Read every value below as a machine-learned estimate of what the stated method would give, not as a calculation or measurement. Some random noise has been added.

Estimated DFT (r2SCAN) segregation energy (dopant energy at the best interface site minus that inside the semiconductor) for the N interstitial at an interface site in the Hf₃Ge₂/Si(001) stack (remark: an idealized interface): -3.6 eV.
Our estimated hybrid DFT (HSE06) estimate of the complex binding energy (sum of the two neutral formation energies minus that of the neutral pair) for one Ti atom adsorbed on the sheet and one O atom adsorbed on the sheet in adjacent positions in the 1L MoSe₂ lattice is 4.32 eV.
Result for the NbAl₃/Si(111) interface with one P atom in place of a host Si atom (remark: an idealized interface), estimated DFT (r2SCAN) level, bulk-to-interface transfer energy (dopant energy at the best interface site minus that in the semiconductor): -1.1 eV.
The entry for molybdenum disilicide-structured WSi₂(001) coated with Ag(001), with B at an areal density of 2.2 nm^-2 at the boundary (remark: this method has passed no lab check, and failed one on pairs that react) records the estimated r2SCAN+rVV10 relaxed separation work (lower of the values for leaving the impurity on the film or on the substrate) as 2.1 J m-2.
In the case of the Na(110)/ZrO₂(111) (baddeleyite type) junction incorporating 1.4e15 Mg atoms per square centimetre (remark: not checked against measurements), the film-substrate work of separation (including relaxation, with the impurity remaining on the surface where it is more stable) from estimated DFT (r2SCAN) is 0.6 J m-2.
According to estimated hybrid DFT (HSE06), the binding energy for neutral pair from neutral constituents (positive = bound) for interstitial Na next to interstitial Sc in zinc-blende SiGe (F-43m, an ordered alloy) equals about 0.94 eV.
Q: What is the estimated hybrid DFT (HSE06) overall cluster binding energy (all species neutral, positive when more stable than the fully separated parts) for a single Bi2SV defect in Ge? A: about 5.3 eV.
Estimated hybrid DFT (HSE06) | an extra H atom between lattice sites held at the dopant-decorated vacancy P2V in Si-I | trap binding energy (last interstitial only, all species neutral, positive if trapped) | about 2.2 eV
According to estimated r2SCAN+rVV10, the relaxed work of separation (cost per unit area of detaching the film, with the impurity on the more favourable face) for the Nb(110)/CuAl2-structured Ta₂B(101) stack with N impurities at 3.4e14 cm⁻² between the layers (remark: this method has passed no lab check, and failed one on pairs that react) equals 4.3 J m-2.
For a system consisting of a pair made of a Zn monovacancy and the Fe interstitial (V_Zn–Feᵢ) in wurtzite ZnO (P6₃mc), the estimated hybrid DFT (HSE06) complex binding energy (neutral pair from neutral constituents, isolated defects minus complex) is 5.8 eV.
Within the estimated hybrid DFT (HSE06) approximation, the Eb for neutral defects (positive means attraction) for the W_i-W_i associate in α-germanium takes the value about 1.6 eV.
